# Neural-network predictions for materials that may not exist

We ran ML-HSE06 on monoclinic H1 O5 Sc1 Se1 (C2/c, #15) and found that its estimated Eg is 5.71 eV.
We ran ML-HSE06 on monoclinic Cd1 H13 N1 O6 S2 Si12 (P21, #4) and found that its estimated Eg is 3.81 eV.
When orthorhombic Ba2 Cl1 O4 P1 (Pbcm, #57) is calculated with ML-HSE06, the estimated Eg is 6.57 eV.
We ran ML-HSE06 on monoclinic O4 Os1 Sc1 (P21/c, #14) and found that its estimated Eg is 1.85 eV.
We ran ML-G0W0 with spin-orbit coupling on orthorhombic As4 O20 Sc4 Si1 Zr1 (Imma, #74) and found that its estimated Eg is 6.54 eV.
We ran ML-G0W0 with spin-orbit coupling on Ba3Bi3NbSi2O14 (Cc) and found that its estimated Eg is 4.56 eV.
When orthorhombic Ag1 As1 Ge1 Se3 (Amm2, #38) is calculated with ML-GW (G0W0@HSE06), the estimated Eg is 0.72 eV.
When rhombohedral Bi2 Ca1 Cu2 Na2 (R-3m, #166) is calculated with ML-HSE06+D3, the estimated Eg is 0.07 eV.
When monoclinic Cl1 H12 N5 O1 Sn15 (P21, #4) is calculated with ML-HSE06, the estimated Eg is 1.51 eV.
When C6H15SRh (P31c) is calculated with ML-HSE06, the estimated Eg is 4.33 eV.
When rhombohedral Cu1 Ga2 S8 Ti1 Zn4 (R3m, #160) is calculated with ML-HSE06, the estimated Eg is 1.25 eV.
When rhombohedral Bi12 Mn2 Rh3 Ti3 (R-3, #148) is calculated with ML-HSE06, the estimated Eg is 0.00 eV.
When orthorhombic Cu2 K1 S4 Si1 (Pbcm, #57) is calculated with ML-HSE06, the estimated Eg is 0.00 eV.
When orthorhombic La7 Rh4 Sn16 Sr1 (Amm2, #38) is calculated with ML-HSE06, the estimated Eg is 0.00 eV.
We ran ML-HSE06 on rhombohedral Ag1 P2 Sb7 Te1 Tl9 (R3m, #160) and found that its estimated Eg is 0.00 eV.
We ran ML-HSE06 on SrIrAlP2 (I-4m2) and found that its estimated Eg is 0.00 eV.
When monoclinic Li1 Nb1 Rb2 S4 (P21/m, #11) is calculated with ML-HSE06, the estimated Eg is 3.17 eV.
We ran ML-HSE06 on tetragonal O5 Ta1 Y2 (P42/m, #84) and found that its estimated Eg is 1.88 eV.
We ran ML-evGW0 on triclinic Hf6 N10 Se5 Zr4 (P-1, #2) and found that its estimated Eg is 2.15 eV.
When triclinic Co2 S13 Zr5 (P1, #1) is calculated with ML-HSE06, the estimated Eg is 0.80 eV.
We ran ML-HSE06 on Ca2TaSi6N11 (I-4) and found that its estimated Eg is 4.33 eV.
We ran ML-HSE06 on trigonal Ca1 Cu2 K1 Se2 (P-3m1, #164) and found that its estimated Eg is 0.00 eV.
When H22C15S4N8O9 (P21) is calculated with ML-HSE06, the estimated Eg is 3.85 eV.
When tetragonal Ge1 P1 Ra1 S6 Se1 (P42/m, #84) is calculated with ML-G0W0 with spin-orbit coupling, the estimated Eg is 3.23 eV.
When monoclinic Bi2 O9 Ra3 Sr1 (P2/m, #10) is calculated with ML-HSE06, the estimated Eg is 2.14 eV.
We ran ML-HSE06 on Fr2Cu3Ge5O14 (P-1) and found that its estimated Eg is 3.94 eV.
When cubic Au3 Cu1 Ge3 Pd2 S7 (Fd-3m, #227) is calculated with ML-HSE06, the estimated Eg is 0.53 eV.
We ran ML-HSE06 on Rb2BaNb2O7 (C2/m) and found that its estimated Eg is 3.27 eV.
We ran ML-HSE06 on monoclinic Bi2 Co1 Cu1 O6 (C2/c, #15) and found that its estimated Eg is 1.50 eV.
We ran ML-HSE06 on tetragonal Cd1 Ho1 O1 P1 (P4/nmm, #129) (remark: 4f levels left out) and found that its estimated Eg is 2.05 eV.
We ran an ML model of an optimally tuned hybrid with spin-orbit coupling on orthorhombic Mg3 O8 Ta2 (Cmce, #64) and found that its estimated Eg is 7.68 eV.
When cubic F6 Pd1 Tl2 (Fm-3m, #225) is calculated with ML-HSE06, the estimated Eg is 3.27 eV.